# Predictions of a model fitted to DFT for materials that may not exist (not calculations)

Q: What does ML-DFT (r2SCAN) give for Al₄BaLa₄O₂₄Si₄Sr₃ (P1̄) (temperature: 300)?
A: The direction-averaged phonon thermal conductivity of the isotopically pure crystal at room temperature from the Boltzmann transport equation with r2SCAN is 2.68 W m⁻¹ K⁻¹.

Q: What does ML-r2SCAN+rVV10 give for PSe₅ (C2) (temperature: 300)?
A: The direction-averaged phonon thermal conductivity of the isotopically pure crystal at room temperature from the Boltzmann transport equation with r2SCAN is 0.91 W m⁻¹ K⁻¹.

Q: What does ML-DFT (r2SCAN) give for B₂Ba₃O₆ (R3̄c)?
A: The direction-averaged phonon thermal conductivity of the isotopically pure crystal at room temperature from the Boltzmann transport equation with r2SCAN is 0.99 W m⁻¹ K⁻¹.

Task: estimate the ML-r2SCAN+rVV10 result for CdIn₂N₄Zr (I4̄2m).
Answer: direction-averaged phonon thermal conductivity of the isotopically pure crystal at room temperature from the Boltzmann transport equation with r2SCAN 40 W m⁻¹ K⁻¹

Task: estimate the ML-DFT (r2SCAN) result for InO₆TeY (P312) (temperature: 300).
Answer: direction-averaged phonon thermal conductivity of the isotopically pure crystal at room temperature from the Boltzmann transport equation with r2SCAN 10.5 W m⁻¹ K⁻¹

Q: What does ML-DFT (r2SCAN) give for BiO₁₉Ta₇ (P1) (temperature: 300)?
A: The direction-averaged phonon thermal conductivity of the isotopically pure crystal at room temperature from the Boltzmann transport equation with r2SCAN is 2.38 W m⁻¹ K⁻¹.

Q: What does ML-DFT (r2SCAN) give for Ca4Y4Hf2Si3Ge3O26 (Pmn21)?
A: The direction-averaged phonon thermal conductivity of the isotopically pure crystal at room temperature from the Boltzmann transport equation with r2SCAN is 1.69 W m⁻¹ K⁻¹.

Q: What does ML-r2SCAN+rVV10 give for Ba₂CdP₂ (Cmc2₁) (at T = 300 K)?
A: The isotopically pure lattice thermal conductivity is 1.95 W m⁻¹ K⁻¹.